Estimates, from a fitted model

ML-estimated C12 [gigapascals]:
Bi4LiF13: 32
BaCa0.48Nb0.52O3: 72
BaSrSbAs2: 31
FeSiCu2: 120
Ti0.9Ga0.1O2: 150
LiKSeO4: 23
LiAsCl4: 5.7
Nb0.38Mo0.62: 150
cubic plumbic bromide (space group #205): 10
WCr2Eu3O9: 100
GeSiO4: 20
ordered Hf0.5Zr0.5: 73
Zr0.75Y0.25O1.909: 110
cubic Cu6MnO8 (space group #225): 100
ordered K0.5Li0.5: 4.6
Al4RhTbGe2: 66